Surrogate-model predictions

| formula | symmetry | case | method | remark | result |
|---|---|---|---|---|---|
| Hf0.5Zr0.5O2 in hafnia's polar orthorhombic form, with Hf and Zr in alternate (001) planes | - | substitutional Li on the Hf sublattice next to substitutional Zr on the O sublattice | ML-HSE06 | shallow levels aren't counted | +5/+3 level relative to the VBM 1.49 eV |
| hexagonal La2O3 | P-3m1 | Cl on O's site next to K on La's site | ML-predicted HSE06 | shallow levels aren't counted | location of ε(+1/-1) above the valence band edge 1.1 eV |